Surrogate-model predictions

| crystal | space group | system | functional | remark | result |
|---|---|---|---|---|---|
| α-quartz SiO2 | - | single N atom replacing O and Zn at a site normally held by Si on neighbouring sites | surrogate HSE06 | - | stabilization energy of the pair in N_O(0) + Zn_Si(-1) → N_O–Zn_Si(-1) 1.82 eV |
| α-Al2O3 | R-3c | substitutional beryllium on the aluminum sublattice next to molybdenum on the aluminum site | ML-predicted HSE06 | - | association energy for Be_Al(-1) + Mo_Al(+3) → Be_Al–Mo_Al(+2) 1.75 eV |
| cubic Y2O3 | Ia-3 | complex of Al substituting for Y and a Li_Y substitution | ML-HSE06 | shallow levels aren't counted | transition level above valence band (+1/0) 0.99 eV |
| SiC | P63mc | migration of interstitial Zr, 4H, charge +1 | ML-estimated HSE06 | - | rate-limiting migration barrier 2.37 eV |
| HfO2 | - | Ru interstitial [0], monoclinic | ML-predicted r2SCAN | - | migration enthalpy 2.67 eV |
| SiGe, ordered as zinc blende (the real alloy is random) | - | O_Si substitution next to an oxygen interstitial | ML-HSE06 | - | complex binding energy, O_Si(-2) + O_i(0) → O_Si–O_i(-2) 1.06 eV |
| diamond (C) | - | first-neighbour pair formed by O occupying one C site and Te occupying one C site | ML-predicted HSE06 | - | binding energy (positive if they attract) (O_C(0) + Te_C(+2) → O_C–Te_C(+2)) 3.36 eV |
| hafnon (HfSiO4) | - | B_Si-Fe_i pair | ML-estimated HSE06 | - | binding energy (attraction positive) for B_Si(-1) + Fe_i(+1) → B_Si–Fe_i(0) 1.14 eV |
| wurtzite GaN | - | B_Ga-Lu_Ga complex | ML-predicted HSE06 | shallow levels aren't counted | transition level above valence band (+1/0) 0.31 eV |
| MgO | Fm-3m | substitutional Ge on the Mg sublattice diffusing with a Mg vacancy with charge 0, rock-salt | surrogate r2SCAN | - | migration energy 2.63 eV |
| bixbyite Sc2O3 | - | Re substituting for Sc adjacent to substitutional Ga on the Sc site | surrogate HSE06 | - | binding energy (attraction positive) for Ga_Sc(0) + Re_Sc(+1) → Ga_Sc–Re_Sc(+1) 0.17 eV |
| zinc-blende GaP | - | Cd on Ga's site next to interstitial Li | surrogate HSE06 | - | binding energy with pair and constituents neutral 2.76 eV |